Estimates, from a fitted model

# ML-estimated point of fusion [K]; ML-estimated rigidity modulus [GPa]; ML-estimated Debye temperature θ_D [K]; ML-estimated total thermal conductivity [W/(m K)]; ML-estimated formation energy [eV/atom]
MnW₂O₈: 1391, 44, 345, 3.6, -2.06
Sn₀.₇Al₀.₃O₂: 2015, 110, 615, 32, -2.30
Zr₅Ce: 1606, 30, 227, 11, -0.05
BaNiCl4: 1024, 13, 208, 1.0, -1.93
Er₃CaK₉Br₂Cl₁₈: 969, 10, 203, 0.9, -2.42
Sn2Mo (space group I4/mmm): 1536, 75, 331, 10, -0.04
In₉Rh₈Ce₂₆: 1080, 21, 162, 0.9, -0.62
Fe₂S₃ (space group Ia3̄, cubic): 1251, 42, 388, 5.1, -0.53
LiTlO₃: 959, 37, 302, 2.9, -1.03
Ho3Ge2Co (space group Pnma): 1694, 50, 286, 1.5, -0.81
GdIF₈: 577, 13, 207, 0.9, -2.73
SrRbBr₃: 966, 8, 147, 0.8, -2.32
Si5H9: 320, 8, 315, 10, 0.07
LaK₃I₆: 825, 5.3, 116, 0.58, -1.69
MoH₅C₅Cl₃: 492, 5.7, 206, 2.5, -0.16
La3Sb2: 2091, 30, 203, 3.1, -1.19